Properties predicted by machine learning for real and hypothetical materials (not first-principles results).

Within ML-r2SCAN+rVV10, monolayer InSe on TaN(100) is found to have a unrelaxed work of separation of 2.59 J/m².